compound	space group	method	result
In2O8SbTa	R-3, no. 148	ML-DFT (r2SCAN)	speed of sound (transverse waves) 3.30 km s⁻¹
Ca2Li2Ni7Sr	Cmm2, no. 35	ML-DFT (r2SCAN)	650 nm reflectance 56.6 %
CuO6TaZn2	C2/c, no. 15	ML-DFT (r2SCAN)	E_coh 5.01 eV/atom
Re(10-10)/Mg2Sn(111) stack	-	ML-r2SCAN+rVV10	interface dipole potential 1.74 eV
(101) S2Sn surface	I-42d, no. 122	ML-DFT (r2SCAN)	predicted surface gap 1.75 eV
Bi2O2Te(101) covered by ThCu2P2(0001)	-	ML-r2SCAN+rVV10 with HSE06 band edges	conduction band offset of ThCu2P2 with respect to Bi2O2Te 0.51 eV
AsPb2	C2/m, no. 12	ML-DFT (r2SCAN)	product of resistivity and electron mean free path along the most favourable axis 14.1 ×10⁻¹⁶ Ω m²
SnTeY	P4/nmm, no. 129	ML-r2SCAN+rVV10	atomization energy per atom with SOC 4.41 eV/atom